Values estimated by a neural network.

With ML-r2SCAN+rVV10, we obtain for Se42Ge29Te29 glass (remark: a learned potential made the glass) a density ρ of 4.7 g/cm³.